formula	symmetry	case	method	remark	result
scheelite-type zirconium orthogermanate	-	O self-interstitial	ML-HSE06 hybrid DFT	further charges may be stable	transition level below conduction band (+1/0) 4.7 eV
Ba₁₄Mn₈Bi₈RuO₄₈	P4/mmm	-	ML-r2SCAN+U	-	states at Fermi level 0.09 per eV per atom
Mg₂Ga₂Te₅	P3̄m1	-	ML-r2SCAN+rVV10	-	density 5.1 g/cm³
La3Zr2TaNi13P2	P-62m	-	ML-r2SCAN meta-GGA	probably metallic, and in good metals electrons carry most of the heat	minimum lattice thermal conductivity 0.9 W/(m K)
Dy₉Bi₅O₅	P4/n	-	ML-r2SCAN meta-GGA	-	absorption of a small sphere in water (400 to 700 nm) 10 μm²/μm³
SnGeSe₂	R3̄m	-	ML-r2SCAN+U and HSE06	-	birefringence 0.06
Te₂Zn₅	P4/mbm	-	ML-r2SCAN meta-GGA	-	highest phonon frequency 216 cm-1
Fr₃RbCd₂Cl₈	R3	-	ML-r2SCAN+rVV10	-	hole density of states mass 10 m_e